compound	symmetry	system	theory	remark	result
HgReO4	P21/c	(001) surface, from the bulk band edges	ML-hybrid DFT (HSE06)	-	ionization potential 8.30 eV
ordered Ca0.75Ba0.25Se	Pmmm, orthorhombic	-	ML-G0W0 with spin-orbit coupling	-	predicted band gap 3.57 eV
GeSn (Sn fraction 0.09375)/SiGe (Ge fraction 0.03125) heterojunction grown on Ge(110)	-	-	ML-HSE06 + SOC	this method failed a lab check	hole barrier from the first layer into the second 0.76 eV
glassy TiO2–ZrO2–La2O3 (76.2 mol% TiO2, 18 mol% ZrO2, 5.8 mol% La2O3)	-	-	ML-DFT (r2SCAN)	a learned potential made the glass	static dielectric constant 29.3